{"compound": "GaAs₁₋ₓPₓ (x = 0.9375)/AlₓGa₁₋ₓAs (x = 0.875), coherently strained to (001)-oriented GaAs", "method": "ML-HSE06 + spin-orbit coupling", "remark": "this method failed a lab check", "VBM of the first layer relative to the second layer [eV]": 0.25}
{"compound": "a-Sc₂₃Al₁₉Se₅₈", "method": "ML-HSE", "remark": "a learned potential made the glass", "predicted E_g (without band tails) [eV]": 3.03}
{"compound": "orthorhombic SnBa₂S₄", "space_group": "Ama2", "method": "ML-r²SCAN+rVV10", "effective hole mass [m₀]": 1.90}
{"compound": "AlN(0001)/Nb₅Sb₄ interface", "method": "ML-r²SCAN with HSE06 band edges", "remark": "this method failed a lab check", "electron barrier height [eV]": 2.10}